Properties predicted by machine learning for materials that may not exist (not calculations).

ML-r2SCAN gives the (111) surface of Co3N (P4/mmm) a workfunction of 5.1 eV.

ML-r2SCAN predicts that cubic LaFeGa3 (Pm-3m, cubic) has an intraband plasma frequency of 1.9 eV.

ML-r2SCAN predicts that hexagonal ZrNiP (P6_3/mmc, hexagonal) has an intraband plasma frequency of 4.0 eV.

ML-r2SCAN+rVV10 predicts that Cs6PdH2 (P-3m1) has an incompressibility of 8 GPa.

ML-r2SCAN predicts that the (100) face of tetragonal Mn2As (dimanganese arsenide) (P4/nmm, tetragonal) has a surface energy σ of 1.0 J/m².

ML-r2SCAN predicts that a dilute Nb solute in Ga (Fm-3m) has an impurity solution energy relative to its pure element of -0.5 eV.

ML-r2SCAN gives RbVO2F2 (P21/m) an effective mass (holes) of 5 m0.

an ML model of a learned potential predicts that amorphous As15S28Se46Si11 has a volumetric mass density of 3.2 g cm⁻³.